The numbers that follow are not calculations or measurements: all are machine-learned estimates of what the specified method would give. Some random noise has been added.

For the work of adhesion (energy per area to part the interface into relaxed surfaces, leaving the impurity where the energy is lower) of an interface holding 2/3 ML of Cl between Au (001) and VC (001) (rock salt structure) (remark: this method has passed no lab check, and failed one on pairs that react), estimated r²SCAN+rVV10 yields about 0.9 J/m^2.
With the estimated r2SCAN functional, the relaxed work of separation for Zr (0001) bonded to AlF₃ (112̄0) (rhombohedral trifluoride structure) with Mn impurities at 5.8e14 cm⁻² in between (remark: not checked against measurements) works out to about 0.8 J/m^2.
The estimated r²SCAN+rVV10 relaxed adhesion energy (work per area to split the interface, minimized over which surface keeps the impurity) for a layer of Au (001) on a substrate of Hf-ended SrHfO₃ (101) (orthorhombic perovskite structure) with Mg at an areal density of 4.5 nm^-2 sandwiched between them (remark: this method failed a lab check: a work of adhesion's change between two substrates) is 2.1 J/m^2.
For a system consisting of the Ru (0001)/HfO₂ (111) (baddeleyite structure) interface with a sheet density of 1.2e15 Cl atoms per cm² (remark: this method failed a lab check: a work of adhesion's change between two substrates), the estimated r²SCAN+rVV10 relaxed work of separation is 0.3 J/m^2.
Using estimated r2SCAN, we find that the separation energy per unit area (after relaxation, impurity kept on the side that minimizes the energy) for the Sn (100)/AlF₃ (011̄2) (rhombohedral trifluoride structure) interface with 11.4 atoms/nm² of H (remark: not checked against measurements) is 0.0 J/m^2.
